Surrogate-model predictions

formula, theory, remark, result
Fd-3m LiGa(110) on Im-3m Fe(100), ML-predicted r²SCAN+rVV10, -, interface separation energy 2.9 J/m^2
tetragonal CaWO₄ (001)/orthorhombic CaNb₂O₆ (010) junction, ML-predicted r²SCAN+rVV10, -, interface separation energy 1.7 J/m^2
P-3m1 BaMg2As2(10-11) on R-3m NaLuS2(10-14), ML-predicted r²SCAN+rVV10, -, interface separation energy 0.5 J/m^2
Im-3m Fe(100) on I-4m2 KGa3(112), ML-predicted r²SCAN+rVV10, this method failed a lab check: work of separation, interface separation energy 2.3 J/m^2
Ga (010)/rock salt-type NbC (110) interface, ML-predicted r²SCAN+rVV10, "this method has passed no lab check, and failed one on pairs that react", work of interfacial separation per unit area 2.8 J/m^2
W (110) (Im-3m)/orthorhombic Ru₄Si₃ (001) junction, ML-predicted r²SCAN+rVV10, -, interface separation energy 4.9 J/m^2
orthorhombic Ga (111)/hexagonal NbN (10-10) junction, ML-predicted r²SCAN+rVV10, -, interface separation energy 1.6 J/m^2
P213 CoSi(110) on Cmcm Fe3Al2Si4(010), ML-predicted r²SCAN+rVV10, -, interface separation energy 3 J/m^2
cubic PbSe (100)/cubic GeTe (100) junction, ML-predicted r²SCAN+rVV10, -, interface separation energy 0.6 J/m^2
hexagonal Pt₂Ge (10-11)/tetragonal In (110) junction, ML-predicted r²SCAN+rVV10, -, interface separation energy 2.5 J/m^2
cubic Rh (111)/hexagonal CdS (0001)B junction, ML-predicted r²SCAN+rVV10, this method failed a lab check: work of separation, interface separation energy 2.5 J/m^2
tetragonal HfSiS (001)/rhombohedral B (01-12) junction, ML-predicted r²SCAN+rVV10, this method failed a lab check: work of separation, interface separation energy 1.9 J/m^2
trigonal Ge₂Sb₂Te₅ (0001)/cubic PbSe (100) junction, ML-predicted r²SCAN+rVV10, -, interface separation energy 0.3 J/m^2
cubic LuS (100)/orthorhombic PdSi (101) junction, ML-predicted r²SCAN+rVV10, -, interface separation energy 1.9 J/m^2
rhombohedral BaTiO₃ (11-20)/cubic GaN (110) junction, ML-predicted r²SCAN+rVV10, -, interface separation energy 1.3 J/m^2
Fm-3m Co2FeAl(100) on Fm-3m K2SiF6(111), ML-predicted r²SCAN+rVV10, this method failed a lab check: work of separation, interface separation energy 0.3 J/m^2
cubic Pt (110)/cubic SrS (100) junction, ML-predicted r²SCAN+rVV10, this method failed a lab check: work of separation, interface separation energy 1.7 J/m^2
cubic Pb (100)/cubic KCl (110) junction, ML-predicted r²SCAN+rVV10, this method failed a lab check: work of separation, interface separation energy 0.3 J/m^2
tetragonal V₃B₂ (100)/orthorhombic InVO₄ (011) junction, ML-predicted r²SCAN+rVV10, this method failed a lab check: work of separation, interface separation energy 3.1 J/m^2
Pm-3m Ti3AlC(110) on Pmc21 InGaN2(100) [wurtzite (11-20)], ML-predicted r²SCAN+rVV10, this method failed a lab check: work of separation, interface separation energy 3.5 J/m^2
cubic PdAs₂ (110)/orthorhombic RbO (001) junction, ML-predicted r²SCAN+rVV10, this method failed a lab check: work of separation, interface separation energy 0.4 J/m^2
tetragonal Ti₂N (110)/tetragonal Gd₂BiO₂ (101) junction, ML-predicted r²SCAN+rVV10, -, interface separation energy 3.1 J/m^2
cubic NiMnSb (110)/orthorhombic LaYO₃ (100) junction, ML-predicted r²SCAN+rVV10, this method failed a lab check: work of separation, interface separation energy 2 J/m^2
Im-3m Ra(110) on Fd-3m Lu2Sn2O7(110), ML-predicted r²SCAN+rVV10, this method failed a lab check: work of separation, interface separation energy 1.8 J/m^2